Estimates for ideal, clean interfaces

{"compound": "Pm-3m LaPd3(111) grown on Fd-3m LiGa(100)", "method": "estimated r²SCAN+rVV10", "work of separation [J m-2]": 2.03}
{"compound": "Pm-3m ErMg(110) on Fm-3m NaCl(110)", "method": "estimated r²SCAN+rVV10", "remark": "this method failed a lab check: work of separation", "work of separation [J m-2]": 0.81}
{"compound": "I4/mmm Ca2ZnN2(001) grown on R-3m KLaTe2(0001)", "method": "estimated r²SCAN+rVV10", "work of separation [J m-2]": 0.29}
{"compound": "Fm-3m HgF2(110) grown on Pnma SrZrO3(010)", "method": "estimated r²SCAN+rVV10", "work of separation [J m-2]": 1.77}
{"compound": "I4/mmm TaNi2(001) on Pnma NdScO3(100)", "method": "estimated r²SCAN+rVV10", "remark": "this method failed a lab check: work of separation", "work of separation [J m-2]": 2.01}
{"compound": "P6/mmm LaZn5(0001) grown on Pm-3m Cu3Au(110)", "method": "estimated r²SCAN+rVV10", "work of separation [J m-2]": 2.93}
{"compound": "Pm-3m NdB6(111) on R-3m Ba3As2O8(0001)", "method": "estimated r²SCAN+rVV10", "remark": "this method failed a lab check: work of separation", "work of separation [J m-2]": 0.68}
{"compound": "Cu(111) bonded to TiC(001)", "method": "estimated r²SCAN+rVV10", "remark": "this method has passed no lab check, and failed one on pairs that react", "work of separation [J m-2]": 2.45}
{"compound": "I4/mmm Ba2PbO4(001) on Pnnm FeAs2(101)", "method": "estimated r²SCAN+rVV10", "work of separation [J m-2]": 1.29}
{"compound": "Cmc21 Cs2S3(110) grown on C2/m As2Te3(100)", "method": "estimated r²SCAN+rVV10", "work of separation [J m-2]": 0.2}
{"compound": "Fm-3m ScN(100) grown on P63/mmc LiO(0001)", "method": "estimated r²SCAN+rVV10", "work of separation [J m-2]": 1.1}
{"compound": "Pnma YFeO3(001) grown on P-4m2 Si3Ge(112) [diamond structure (110)]", "method": "estimated r²SCAN+rVV10", "work of separation [J m-2]": 2.43}